| Crystal | Space group | Case | Functional | Work function φ [eV] |
|---|---|---|---|---|
| Zr5NiSb3 | P63/mcm | (21-30) surface | ML-r2SCAN | 3.96 |